Q: What does an ML model of a dielectric-dependent hybrid with spin–orbit coupling give for the interface of Ag0.5K0.5NbO3 with KNbO3 grown on BaZrO3(001) (remark: this method failed a lab check)?
A: The VBO (K0.5Ag0.5NbO3 relative to KNbO3) is 0.1 eV.

Task: estimate the ML model of a dielectric-dependent hybrid with spin–orbit coupling result for β-Ga2O3/β-Al0.75In0.5Ga0.75O3 on β-Al0.5In0.5GaO3(001) (remark: this method failed a lab check).
Answer: VBO (β-Ga2O3 relative to β-Al0.75In0.5Ga0.75O3) 0.0 eV

Q: What does an ML model of a dielectric-dependent hybrid with spin–orbit coupling give for the interface of β-Al0.5In0.25Ga1.25O3 with β-In0.5Al0.5GaO3 grown on β-Al1.25Ga0.75O3(010) (remark: this method failed a lab check)?
A: The VBO (β-Al0.5In0.25Ga1.25O3 relative to β-Al0.5In0.5GaO3) is -0.1 eV.

Q: What does an ML model of a dielectric-dependent hybrid with spin–orbit coupling give for the interface of β-Ga2O3 with β-Ga0.5Al1.5O3 grown on β-Ga2O3(010) (remark: this method failed a lab check)?
A: The VBO (β-Ga2O3 relative to β-Al1.5Ga0.5O3) is 0.1 eV.